Estimated by a model fitted to DFT

1. gold, vacancy-mediated vanadium diffusion on the Au sublattice: surrogate r2SCAN meta-GGA migration barrier 0.69 eV
2. h-BN, Sr replacing a B atom next to Y substituting for B: ML-estimated HSE06 (remark: shallow levels aren't counted) distance of the +2/+1 level below the conduction band 5.17 eV
3. C in Fd-3m, first-neighbour pair formed by one Zn atom in place of a host C atom and interstitial Cl: ML-predicted HSE06 (remark: shallow levels aren't counted) ε(0/-1) above the valence band maximum 2.23 eV
4. orthorhombic YF3, N on interstitial sites carrying total charge -1: surrogate r2SCAN long-range migration barrier 0.72 eV
5. Hf0.5Zr0.5O2 in hafnia's polar orthorhombic form, with Hf and Zr in alternate (001) planes, Mg_Hf substitution next to Re on the Hf site: estimated HSE06 (remark: shallow levels aren't counted) transition level below conduction band (-3/-4) 0.46 eV
6. alpha-quartz SiO2 in P3221, As substituting for Si with an interstitial Cr atom as its nearest neighbour: ML-HSE06 binding energy (positive if they attract) (between neutral defects) 2.95 eV
7. hafnon (HfSiO4), Ag on Hf's site next to Cd on Hf's site: ML-estimated HSE06 (remark: shallow levels aren't counted) position of the -2/-3 level above the VBM 1.68 eV
8. β-Ga2O3, nearest-neighbor pair of Si replacing an O atom and Fe in place of one Ga atom: ML-HSE06 (remark: shallow levels aren't counted) position of the +3/+1 level above the VBM 2.43 eV
9. ferroelectric orthorhombic HfO2, complex of substitutional aluminum on the hafnium sublattice and nickel in place of one hafnium atom: surrogate HSE06 (remark: shallow levels aren't counted) transition level above valence band (-1/-3) 1.89 eV
10. cubic gallium monoarsenide, defect pair of a substitutional aluminum impurity at the gallium site and interstitial vanadium: ML-DFT-HSE06 pairing energy (isolated defects minus complex) for neutral defects 0.11 eV
11. InP, +3 state of Al_int, zinc-blende: surrogate r2SCAN migration barrier 1.4 eV
12. tetragonal SrTiO3, F on O's site next to Fe on Ti's site: ML-HSE06 binding energy (Fermi level at the conduction band's bottom) 0.17 eV
13. cubic Y2O3, interstitial Li paired with the N-on-O substitution at nearest-neighbour distance: surrogate HSE06 pair binding energy (N_O(0) + Li_i(+1) → N_O–Li_i(+1)) 0.12 eV
14. orthorhombic Si2N2O, +1 state of mobile interstitial Fe: estimated r2SCAN hopping barrier for long-range diffusion 0.48 eV
15. SiC, Sn on the Si site paired with a Si vacancy carrying total charge +1, 4H: ML-estimated HSE06 diffusion barrier 7.08 eV
16. monoclinic ZrO2, S atom occupying an O site beside C replacing an O atom: ML-estimated HSE06 (remark: shallow levels aren't counted) distance of the +1/0 level below the conduction band 2.22 eV
17. ZnTe in F-43m, interstitial Ti in the 0 charge state, zinc-blende: surrogate r2SCAN hopping barrier for long-range diffusion 1.16 eV
18. zinc-blende GaP, single Sc atom replacing Ga directly beside substitutional Ag on the Ga site: ML-HSE06 fixed-charge binding energy (q = -2) 0.05 eV
19. wurtzite AlN, nearest-neighbour configuration of the Hf_Al substitutional defect and Si on the N sublattice: ML-estimated HSE06 charge-conserving binding energy for Hf_Al(+1) + Si_N(+3) → Hf_Al–Si_N(+4) -0.75 eV
20. β-Si3N4, As on Si's site next to a vacancy of N: surrogate HSE06 (remark: shallow levels aren't counted) energy of the 0/-2 transition below the conduction band bottom 1.79 eV
21. wurtzite BeO, vacancy on the Be sublattice next to the Ga-on-Be substitution: ML-estimated HSE06 E_B (neutral) 7.1 eV
22. hexagonal La2O3 in P-3m1, As_La-Fe_La complex: ML-predicted HSE06 (remark: shallow levels aren't counted) ε(+1/0) − E_V 2.61 eV
23. MgO in Fm-3m, nearest-neighbor pair of a copper atom at an interstitial site and a strontium atom occupying a magnesium site: ML-HSE06 binding energy (attraction positive) for Sr_Mg(0) + Cu_i(+1) → Sr_Mg–Cu_i(+1) 0.15 eV
24. crystalline InGaZnO4, with Ga and Zn ordered in rows, nearest-neighbour pair of La on the Zn sublattice and a vacancy left by a missing Zn atom: estimated HSE06 binding energy (positive if they attract) (La_Zn(+1) + v_Zn(-2) → La_Zn–v_Zn(-1)) 1.21 eV
25. zircon, ZrSiO4, single Mg atom replacing Si and a single Mo atom replacing Zr side by side: surrogate HSE06 binding energy (positive if they attract) (Mg_Si(-2) + Mo_Zr(-1) → Mg_Si–Mo_Zr(-3)) -0.46 eV
26. wurtzite GaN, substitutional aluminum on the gallium sublattice paired with arsenic in place of one gallium atom: ML-estimated HSE06 (remark: shallow levels aren't counted) location of ε(+2/0) above the valence band edge 2.47 eV
27. diamond-cubic Ge in Fd-3m, C_i-H_i pair: estimated HSE06 binding energy evaluated at the valence band's top 1.74 eV
28. zinc-blende SiGe in F-43m, O interstitial in the first coordination shell of Mg occupying one Ge site, an ordered alloy: ML-predicted HSE06 E_B (neutral) 1.39 eV
29. wurtzite ZnO, Mo on Zn's site next to interstitial Cr: ML-estimated HSE06 energy lowering upon pairing, Mo_Zn(+3) + Cr_i(+3) → Mo_Zn–Cr_i(+6) -2.81 eV
30. argutite (GeO2), Se on the O site paired with Si substituting for Ge: ML-predicted HSE06 (remark: shallow levels aren't counted) +2/+1 thermodynamic level (from VBM) 0.83 eV
31. bulk 2H-MoS2, F_S substitution next to a P_Mo substitution: surrogate HSE06 charge-conserving binding energy for F_S(0) + P_Mo(-1) → F_S–P_Mo(-1) 0.51 eV
32. sapphire (Al2O3), Ge_Al-Li_i pair: surrogate HSE06 binding energy (positive if they attract) (Ge_Al(+1) + Li_i(+1) → Ge_Al–Li_i(+2)) -0.38 eV